Output of a DFT surrogate

According to ML-r²SCAN+rVV10, Ca7Ge2P4 (C2/c) has a shear modulus of 27.2 GPa.

At the ML-r²SCAN level, Mn7Te2Se6 (P3212) shows a shear modulus of 21.7 GPa.

According to ML-r²SCAN, tetragonal Ge2 In1 Sr2 (P4/mbm, tetragonal) has a shear modulus of 30.0 GPa.

At the ML-r²SCAN level, orthorhombic Al1 Au5 Li2 (Pbam, orthorhombic) shows a shear modulus of 27.1 GPa.

According to ML-r²SCAN, BeIn3AsSe4 (R3m) has a shear modulus of 18.6 GPa.

At the ML-r²SCAN level, orthorhombic Nb1 P4 V1 (Immm, orthorhombic) shows a shear modulus of 122 GPa.

At the ML-r²SCAN level, tetragonal Ba2 Eu2 Mg1 (I4/mmm, tetragonal) shows a shear modulus of 8.6 GPa.

At the ML-r²SCAN level, hexagonal C1 N3 Ta4 (P6$_3$/mmc, hexagonal) shows a shear modulus of 230 GPa.

At the ML-r²SCAN level, orthorhombic Bi3 Ga3 Sc10 (Immm, orthorhombic) shows a shear modulus of 47.5 GPa.

At the ML-r²SCAN+rVV10 level, TaIrSn (F-43m) shows a shear modulus of 86 GPa.

At the ML-r²SCAN level, cubic Hf1 N8 Y7 (Fm$\bar{3}$m, cubic) shows a shear modulus of 139 GPa.

According to ML-r²SCAN, Nb3VFe4Ir4 (Fmmm) has a shear modulus of 92 GPa.